| Formula | Theory | Remark | Estimated E_Tauc [eV] |
|---|---|---|---|
| a-P₄S₃₈Se₅₈ | ML-r2SCAN with HSE06's shift | a learned potential made the glass; this method failed a lab check | 1.77 |
| a-Zr₀.₅Si₀.₄₄Ta₀.₀₆O₂.₀₃ | ML-r2SCAN with HSE06's shift | a learned potential made the glass; this method failed a lab check | 5.39 |
| a-Hf₀.₆₅Sr₀.₃₅O₁.₆₅ | ML-r2SCAN with HSE06's shift | a learned potential made the glass; this method failed a lab check | 5.48 |
| a-Si₀.₇Sc₀.₂₁B₀.₀₉OxNy (N/(N+O) = 0.2) | ML-r2SCAN with HSE06's shift | a learned potential made the glass; this method failed a lab check | 5.14 |
| amorphous Hf37Fe35La28 oxynitride with 14% N | ML-r2SCAN with HSE06's shift | a learned potential made the glass; this method failed a lab check | 3.71 |
| a-Mg₂₉Si₆Te₆₅ | ML-r2SCAN with HSE06's shift | a learned potential made the glass; this method failed a lab check | 1.47 |
| a-Ta₀.₆Al₀.₂₃Ba₀.₁₇O₂.₀₁₅ | ML-r2SCAN with HSE06's shift | a learned potential made the glass; this method failed a lab check | 4.91 |
| a-Sb₄₃Se₄₈Sn₉ | ML-r2SCAN with HSE06's shift | a learned potential made the glass; this method failed a lab check | 0.87 |